Rough figures, taken from calculations and perturbed at random

α-quartz GeO₂, interstitial Mn diffusion, q = +2, unpaired electrons: 5 / approximate r²SCAN / [0 0 1] migration barrier: 0.36 eV
rutile SnO₂, interstitial Be diffusion, q = +2 / approximate r²SCAN / [0 0 1] migration barrier: 0.45 eV
fluorite-type CoSi₂, Co-vacancy-assisted migration of Co-site Al / approximate r²SCAN / energy barrier for three-dimensional migration: 3.34 eV
SiC [F-43m], N migration by the vacancy mechanism, 3C, on Si's site, paired with a vacancy of Si, charge +1, unpaired electrons: 2 / approximate HSE (remark: In r2SCAN a form with the empty site further from the guest, or the host further rearranged, lies up to 0.4 eV below the lowest compact form; In r2SCAN the search met a form with two or more host atoms on other elements' sites, 6.0 eV under the path's top; The r2SCAN search in 128 sites also met a path whose top is at only about 4.5 eV) / energy barrier for three-dimensional migration: 5.29 eV
hexagonal La₂O₃, La-vacancy-assisted migration of La-site Zr, q = -2 / approximate r²SCAN / energy barrier for migration within the (0 0 1) plane: 2.09 eV
bulk 2H-WS₂, interstitial F diffusion, q = -1 / approximate r²SCAN (remark: r2SCAN's barrier changed by -0.12 eV from the smaller supercell to the larger, so it may not be converged in the cell's size) / energy barrier for migration within the (0 0 1) plane: 0.88 eV
rutile TiO₂, interstitial Pt diffusion, q = +2 / approximate r²SCAN / [0 0 1] migration barrier: 0.89 eV
Se1 Zn1, Zn-vacancy-assisted migration of Zn-site Sc, q = -1 / approximate HSE / energy barrier for three-dimensional migration: 1.28 eV
fluorite-type CaF₂, interstitial Cu diffusion, q = +1 / approximate r²SCAN / energy barrier for three-dimensional migration: 1.41 eV
Ge [Fd-3m], H migration by the interstitial mechanism, diamond-cubic, charge +1 / approximate HSE / energy barrier for three-dimensional migration: 0.91 eV
MoS2 [P63/mmc], H migration by the interstitial mechanism, bulk 2H, charge -1 / approximate HSE / energy barrier for migration within the (0 0 1) plane: 0.62 eV
As1 Ga1, interstitial Zn diffusion, q = +2 / approximate r²SCAN / energy barrier for three-dimensional migration: 0.67 eV
Al1 As1, As-vacancy-assisted migration of As-site P, q = +1 / approximate HSE (remark: The lowest form's or the saddle's largest moves, in the smaller cell and then in HSE06, add up to over 0.8 Å, so HSE06's value is less sure) / energy barrier for three-dimensional migration: 2.47 eV